Li2ZnW2O8 (No. 2) | ML-r2SCAN shifted to the HSE06 gap | onset of direct absorption at 1 per μm 5.00 eV
CaRuAl2 (No. 63) | ML-r2SCAN | interband ε2 (1.25 eV) 24.0